Estimated by a model fitted to DFT

crystal, method, remark, work of separation [J/m²]
Pm-3m PrMg(110) on P4/mmm FePd(001), ML-r2SCAN+rVV10, -, 2.85
R-3m RbNdS2(0001) on P42/nmc HfO2(101), ML-r2SCAN+rVV10, -, 0.26
Pmc2₁ AlGaN₂ (010) [wurtzite (10-10)] with a C2/m GaTe (201̄) overlayer, ML-r2SCAN+rVV10, -, 0.34
P2₁3 PdGa (100) with a Pnma TiSi (210) overlayer, ML-r2SCAN+rVV10, -, 2.51
Pm-3m ZrIr3(100) on Fm-3m TaN(100), ML-r2SCAN+rVV10, -, 4.53
I41md NbAs(001) on Pmn21 AgCd2GaS4(100), ML-r2SCAN+rVV10, this method failed a lab check: work of separation, 2.75
I4/mmm WSi₂ (001) with a P4/nmm InBi (001) overlayer, ML-r2SCAN+rVV10, -, 1.01
Fm3̄m Cs₂SnCl₆ (111) with a Pm3̄n Nb₃Sn (111) overlayer, ML-r2SCAN+rVV10, this method failed a lab check: work of separation, 1.63
Pm3̄m K₃OI (110) with a Pm3̄m TiRu (110) overlayer, ML-r2SCAN+rVV10, this method failed a lab check: work of separation, 0.53
Pm-3m VTc(110) on Fm-3m ZrO2(110), ML-r2SCAN+rVV10, this method failed a lab check: work of separation, 2.19
P6₃mc GaN (101̄0) with a Pm3̄m TbMg (100) overlayer, ML-r2SCAN+rVV10, this method failed a lab check: work of separation, 3.03
Fm3̄m KCl (100) with a P4mm BaTiO₃ (100) overlayer, ML-r2SCAN+rVV10, -, 0.4
Rh(001) on Si3N4(0001) (α-silicon nitride structure), ML-r2SCAN+rVV10, this method failed its lab check, 2.57
Pnma Ni3B(010) on Pm-3m AuZn(110), ML-r2SCAN+rVV10, -, 3.76
P4̄3m Cu₃NbS₄ (100) with a P4/nmm SmSF (001) overlayer, ML-r2SCAN+rVV10, -, 0.73
P4̄m2 AlGaAs₂ (001) [zincblende (100)] with a Pm3̄m HfRu (100) overlayer, ML-r2SCAN+rVV10, this method failed a lab check: work of separation, 2.94
R3̄ YI₃ (0001) with a P3̄m1 SnSe₂ (0001) overlayer, ML-r2SCAN+rVV10, -, 0.19
Pm-3m Ti3InN(110) on Fm-3m LaTe(100), ML-r2SCAN+rVV10, -, 1.75
P6₃/mmc Ru (0001) with a Cmcm Fe₃Al₂Si₄ (001) overlayer, ML-r2SCAN+rVV10, -, 4.77
Pnma ZrGe (010) with a Fm3̄m PrH₂ (111) overlayer, ML-r2SCAN+rVV10, -, 1.81
Pt(111) on B-ended MgB2(10−14) (aluminium diboride structure), ML-r2SCAN+rVV10, "this method has passed no lab check, and failed one on pairs that react", 3.88
P4̄m2 AlInAs₂ (112) [zincblende (110)] with a Fm3̄m Au (100) overlayer, ML-r2SCAN+rVV10, this method failed a lab check: work of separation, 1.46
I4/m Ga₂Te₅ (121) with an Im3̄m V (110) overlayer, ML-r2SCAN+rVV10, this method failed a lab check: work of separation, 3.18
I4/mmm K₂HgO₂ (001) with a Cmcm Pd₃S (001) overlayer, ML-r2SCAN+rVV10, this method failed a lab check: work of separation, 0.82